Estimated by a model fitted to DFT

Within surrogate HSE06, a complex of one K atom in place of a host La atom and the Fe_La substitutional defect at nearest-neighbour separation in hexagonal La2O3 (space group P-3m1) is found to have an energy lowering upon pairing, Fe_La(0) + K_La(0) → Fe_La–K_La(0) of 0.83 eV.

Within ML-estimated HSE06, one C atom in an interstitial position in the first coordination shell of one Cu atom in place of a host Zn atom in wurtzite ZnO is found to have an association energy for Cu_Zn(0) + C_i(0) → Cu_Zn–C_i(0) of 0.94 eV.

A complex of Sn replacing an Al atom and a Ti atom occupying an Al site in α-Al2O3 was studied in ML-estimated HSE06, where its binding energy evaluated at the conduction band's bottom equals -0.02 eV.

Within ML-estimated HSE06, a single Ba atom replacing Zr adjacent to Si at a site normally held by Zr in monoclinic ZrO2 (space group P21/c) is found to have an energy lowering upon pairing, Ba_Zr(-2) + Si_Zr(0) → Ba_Zr–Si_Zr(-2) of 1.19 eV.

Ga on N's site next to Ge on Si's site in beta-Si3N4 was studied in ML-HSE06, where its binding energy of the pair in charge state +4 equals 1.23 eV.

The first-neighbour pair formed by a vacancy on the Ca sublattice and an extra Cr atom between lattice sites in CaF2 (space group Fm-3m) was studied in ML-estimated HSE06, where its binding energy (attraction positive) for v_Ca(-2) + Cr_i(0) → v_Ca–Cr_i(-2) equals 0.63 eV.

Within ML-HSE06, the Nb_Hf-Sr_Hf complex in HfO2 (space group Pca21) is found to have a reaction energy gain for Nb_Hf(+1) + Sr_Hf(0) → Nb_Hf–Sr_Hf(+1) of 0.36 eV.

Within ML-estimated HSE06, a B_Si substitution beside silver substituting for silicon in silicon is found to have a pair binding energy at total charge 0 of 0.64 eV.

Ag at a site normally held by Al in the first coordination shell of As at a site normally held by N in wurtzite AlN was studied in estimated HSE06, where its association energy for Ag_Al(-2) + As_N(0) → Ag_Al–As_N(-2) equals 0.33 eV.

A complex of Ti replacing a Sn atom and a Cr atom at an interstitial site in rutile SnO2 (space group P42/mnm) was studied in ML-HSE06, where its binding energy (positive if they attract) (between neutral defects) equals 0.44 eV.

The Sb_Ge-Li_i complex in SiGe, ordered as zinc blende (the real alloy is random) was studied in estimated HSE06, where its stabilization energy of the pair in Sb_Ge(+1) + Li_i(+1) → Sb_Ge–Li_i(+2) equals -0.3 eV.

Within estimated HSE06, the Ti-on-Cd substitution and substitutional Sr on the Cd site on neighbouring sites in zinc-blende CdTe is found to have a binding energy of the 0 complex of 0.11 eV.

Cl on the O sublattice with an extra Cu atom between lattice sites as its nearest neighbour in β-Ga2O3 (space group C2/m) was studied in ML-estimated HSE06, where its binding energy in the neutral charge state equals 0.77 eV.

Interstitial F next to interstitial N in hexagonal GaN was studied in estimated HSE06, where its complex binding energy for total charge +1 equals 1.53 eV.

A C atom occupying a Si site next to a Na_i interstitial in 3C-SiC was studied in ML-estimated HSE06, where its binding energy at E_F = mid-gap equals 0.32 eV.

Within ML-predicted HSE06, Al at a site normally held by Hf directly beside Zr substituting for Hf in HfSiO4 (space group I41/amd) is found to have a binding energy for E_F pinned at the conduction band's bottom of -0.24 eV.

Li at an interstitial site with the In-on-Zn substitution as its nearest neighbour in cubic ZnS was studied in ML-HSE06, where its binding energy with the Fermi level at the valence band's top equals -0.37 eV.

Within estimated HSE06, a single Ti atom replacing In paired with the Mg-on-In substitution at nearest-neighbour distance in zinc-blende InP is found to have a binding energy (positive if they attract) (between neutral defects) of 1.33 eV.

The 1NN complex of substitutional Li on the Si site with the O monovacancy in alpha-quartz SiO2 (space group P3221) was studied in estimated HSE06, where its binding energy (positive if they attract) (between neutral defects) equals 4.93 eV.

The nearest-neighbour pair of a single Fe atom replacing Be and the C interstitial in wurtzite BeO was studied in estimated HSE06, where its association energy for Fe_Be(0) + C_i(-1) → Fe_Be–C_i(-1) equals 2.01 eV.

The Mg_Sc-Nb_Sc pair in bixbyite Sc2O3 was studied in surrogate HSE06, where its binding energy evaluated at mid-gap equals 0.64 eV.

A Hf_Zn substitution beside an Al_Zn substitution in crystalline InGaZnO4, with Ga and Zn ordered in rows was studied in estimated HSE06, where its binding energy with the Fermi level at mid-gap equals -0.51 eV.

Within ML-HSE06, Li at a W site paired with Zr at a W site in 2H-WS2 is found to have a binding energy of the neutral pair of 0.92 eV.

Within estimated HSE06, Zn substituting for Ge immediately neighbouring As occupying one Ge site in germanium is found to have a charge-conserving binding energy for As_Ge(+1) + Zn_Ge(-2) → As_Ge–Zn_Ge(-1) of 0.87 eV.

One Mn atom in place of a host Zr atom next to one Ga atom in place of a host Hf atom in Hf0.5Zr0.5O2 in hafnia's polar orthorhombic form, with Hf and Zr in alternate (001) planes was studied in surrogate HSE06, where its complex binding energy, Ga_Hf(-1) + Mn_Zr(-3) → Ga_Hf–Mn_Zr(-4) equals -0.18 eV.